## Cl3H3MgO (space group Pnma)
ML-HSE06 results
optical permittivity ε_opt: 2.49

## GeNiS3 (space group C2/m)
ML-HSE06 results
optical permittivity ε_opt: 6.16

## O7Sc2Zr2 (space group C2/m)
ML-r2SCAN results
optical permittivity ε_opt: 3.76

## As3NbOSr3 (space group Pnma)
ML-r²SCAN and r²SCAN+rVV10 results
optical permittivity ε_opt: 6.99

## Cd2In2O5 (space group R3m)
ML-HSE06 results
optical permittivity ε_opt: 4.30

## TlBeF6 (space group R-3)
ML-r²SCAN+U and HSE06 results
optical permittivity ε_opt: 2.57

## CsKSe3Ti (space group C2/m)
ML-r2SCAN results
optical permittivity ε_opt: 4.36

## GaMg3N3 (space group P-3)
ML-HSE06 results
optical permittivity ε_opt: 4.96

## BBa4Br2ClTe4 (space group P4/mmm)
ML-HSE06 results
optical permittivity ε_opt: 4.75

## Ge2O6Pb (space group Pbcn)
ML-HSE06 results
optical permittivity ε_opt: 4.60

## InLa3O6 (space group Ia-3)
ML-HSE06, on the structure from r²SCAN+rVV10 results
optical permittivity ε_opt: 3.91

## Sr2Mg(OH)6 (space group P21/c)
ML-HSE06, on the structure from r²SCAN+U results
optical permittivity ε_opt: 2.71